These calculated values have been blurred a little, so none is exact.

As for Pnnm FeSe2(010) on R-3c ZnCO3(10-14), the VBO (film relative to the substrate) with approximate r²SCAN+rVV10 with HSE06 band edges comes out at 2.88 eV.
Estimated transition level ε(−1/−2) measured from the VBM for the C-vacancy pair (C_S–V_Mo) in 2H-molybdenum disulfide (P6₃/mmc) (remark: C_S–v_Mo(-2) can rearrange into a lower defect; C_S–v_Mo can rearrange into a lower defect) (approximate HSE06 hybrid DFT): about 1.42 eV.
Within approximate r²SCAN (VASP, relaxed, spin orbit: False), the change in n-type Schottky barrier height for Sn for Si in the film (site 2, with 5 Zr and 1 Si as neighbours) at a contact of amorphous Zr0.50Si0.50 on Si, sample 2 comes to about -0.05 eV.
In the approximate HSE06 hybrid DFT description of the Ti-H pair (Ti_Hf–Hᵢ) in monoclinic hafnium oxide (P2₁/c), the transition level ε(−2/−3) measured down from the CBM is about 0.45 eV.
Based on approximate r²SCAN+rVV10 with HSE06 band edges, the CBO (top layer relative to the bottom layer) for monolayer PtTeS stacked on monolayer MoS₂ is estimated at -1.20 eV.
Approximate HSE06 hybrid DFT puts the E_mig along [1 0 0] for vacancy-mediated C diffusion on the O sublattice in HfSiO₄ (hafnium silicate) (I4₁/amd, zircon-type, q = 0) (remark: In r2SCAN a form with the empty site further from the guest, or the host further rearranged, lies up to 0.8 eV below the lowest compact form) at about 1.36 eV.
Q: What is the approximate HSE06 hybrid DFT association energy for neutral defects (isolated defects minus complex) for the F-vacancy pair (F_O–V_Zr) in zircon-type ZrSiO₄ (remark: the host may rearrange around v_Zr(0))? A: 6.4 eV.
For monolayer CdCl₂ stacked on monolayer MoSTe, we find the approximate r²SCAN+rVV10 with HSE06 band edges CBO (top layer relative to the bottom layer) to be -0.41 eV.
This section concerns the Ru (10-11) GB with C_i at site 3 in a 2× cell, whose per-defect segregation energy in approximate r2SCAN meta-GGA is 0.14 eV.
Approximate r²SCAN+rVV10 with HSE06 band edges | monolayer HfSSe stacked on monolayer WTe₂ (remark: unreliable, as it has next to no gap) | CBO (top layer relative to the bottom layer) | -1.1 eV
The predicted interface segregation energy E_seg with respect to bulk Ge for substitutional C on the Ge site at the GaAs/Ge(110) interface (0.73 x 10^14 cm^-2), using approximate r2SCAN meta-GGA, is -0.2 eV.
In the approximate r2SCAN meta-GGA description of vacancy-mediated Ta diffusion on the Cu sublattice in Cu (copper) (Fm-3m, fcc), the vacancy formation energy is about 1.1 eV.
Property: metastable transition level ε(+2/+1) measured from the VBM; system: As on Ge's site next to a vacancy of O in rutile GeO2 (P42/mnm); approximate HSE06 hybrid DFT value: about 1.7 eV.
